Rough figures, taken from calculations and perturbed at random

monoclinic HfO2, first-neighbour pair formed by one W atom in place of a host Hf atom and C at a site normally held by O / approximate HSE06 (remark: C_O–W_Hf can rearrange into a lower defect) / energy released by the reaction C_O(-1) + W_Hf(+1) → C_O–W_Hf(0): 3.43 eV
alpha-Al2O3, substitutional Ca on the Al sublattice / approximate HSE06 / CBM-referenced depth of ε(+2/+1): 8.17 eV
β-Ga2O3, Ca_Ga-Si_Ga complex / approximate HSE06 / binding energy of the 0 complex: 0.34 eV
BN (F-43m), C_B-C_N pair / approximate HSE06 / charge transition level (+1/0) below the conduction band minimum: 5.55 eV
3C-SiC (F-43m), vacancy of C next to a vacancy of C / approximate HSE06 / ε(+1/0) − E_V: 2.1 eV
α-GaN, Cd_Ga substitutional defect adjacent to a single B atom replacing Ga / approximate HSE06 / charge-neutral pair binding energy: 0.79 eV
hafnon, HfSiO4, N_O substitutional defect adjacent to substitutional F on the O site / approximate HSE06 / energy of the +1/0 transition below the conduction band bottom: 5.46 eV
AlN (P63mc), Ge interstitial in charge state +4, wurtzite / approximate r2SCAN (remark: In r2SCAN a form with the displaced host atom further from the guest, or the host further rearranged, lies up to 0.5 eV below the lowest compact form) / migration barrier (within the (0 0 1) plane): 2.16 eV
beta-Si3N4, Si monovacancy with an extra O atom between lattice sites as its nearest neighbour / approximate HSE06 (remark: v_Si–O_i(-4) may not be converged; v_Si–O_i can rearrange into a lower defect; v_Si can rearrange into a lower defect; the host may rearrange around O_i(-2)) / fixed-charge binding energy (q = -4): 0.15 eV
monoclinic ZrO2, Y on Zr's site next to a vacancy of O / approximate HSE06 / binding energy with pair and constituents neutral: 3.73 eV
zinc-blende InP, C on P's site next to Zn on In's site / approximate HSE06 (remark: C_P–Zn_In(+2) can rearrange into a lower defect; the host may rearrange around C_P–Zn_In(+2)) / E(+2/-1) − E_VBM: -0.17 eV
α-quartz SiO2, Mg on Si's site next to interstitial H / approximate HSE06 / thermodynamic charge transition level (0/-1) from the valence band: 1.9 eV
HfZrO4 (Pc), C in place of one O atom next to F replacing an O atom, an ordered alloy / approximate HSE06 / binding energy (Fermi level at the conduction band's bottom): 0.05 eV
diamond cubic Si (Fd-3m), palladium in place of one silicon atom / approximate HSE06 / charge transition level (+1/0) below the conduction band minimum: 1.1 eV
bixbyite Y2O3, Fe_Y with a neighbouring V_Y carrying total charge -3, unpaired electrons: 5 / approximate r2SCAN / migration enthalpy (in all three dimensions): 2.18 eV
zinc-blende GaAs, S_As-Si_As complex / approximate HSE06 / binding energy (positive if they attract) (between neutral defects): 1.69 eV
wurtzite BeO (P63mc), complex of the V_Be defect and an extra H atom between lattice sites at nearest-neighbour separation / approximate HSE06 / charge-neutral pair binding energy: 6.93 eV